Compound & Theory & Remark & Result \\
\hline
amorphous Ga$_{0.13}$Ge$_{0.15}$Te$_{0.72}$ & ML-r²SCAN+D3 & a learned potential made the glass & estimated gap without tail states 0.95 eV \\
amorphous As$_{0.17}$S$_{0.83}$ & ML-DFT-HSE06 & a learned potential made the glass & estimated gap without tail states 2.97 eV \\
amorphous Ge$_{0.08}$Se$_{0.92}$ & ML-DFT-HSE06 & a learned potential made the glass & estimated gap without tail states 2.28 eV \\
amorphous Ge10Sb11S8Se71 & ML-r²SCAN+D3 & a learned potential made the glass & estimated gap without tail states 1.50 eV \\
amorphous As oxynitride with 40% N & ML-DFT-HSE06 & a learned potential made the glass & estimated gap with tail states 3.12 eV \\
amorphous Sb8Te92 & ML-DFT-HSE06 & a learned potential made the glass & estimated gap without tail states 1.05 eV \\
amorphous Si70La18Y12 oxynitride with 29% N & ML-DFT-HSE06 & a learned potential made the glass & estimated gap with tail states 4.53 eV \\
amorphous Si$_{0.38}$Al$_{0.35}$Y$_{0.27}$O$_{1.69}$ & ML-DFT-r2SCAN & a learned potential made the glass & estimated gap with tail states 4.56 eV \\
amorphous Si55Y38Ti7 oxide & ML-DFT-HSE06 & a learned potential made the glass & estimated gap with tail states 4.84 eV \\
amorphous Ga$_{0.06}$As$_{0.26}$Te$_{0.45}$Se$_{0.23}$ & ML-r²SCAN+D3 & a learned potential made the glass & estimated gap without tail states 1.11 eV \\
amorphous Ge42Si6Se32S20 & ML-DFT-HSE06 & a learned potential made the glass & estimated gap without tail states 2.04 eV \\
amorphous Se50Al44Y6 oxide & ML-DFT-HSE06 & a learned potential made the glass & estimated gap with tail states 4.68 eV \\